Machine-learning estimates, not calculations

Formula & Functional & Ideal work of separation (W$_{sep}$) [J/m2] \\
\hline
P6$_3$/m Nb$_3$Se$_4$ (10$\bar{1}$0)/Pm$\bar{3}$m NbO (110) junction & estimated r²SCAN+rVV10 & 1.4 \\
Fm-3m KBr(110) on Fm-3m ScN(100) & estimated r²SCAN+rVV10 & 0.32 \\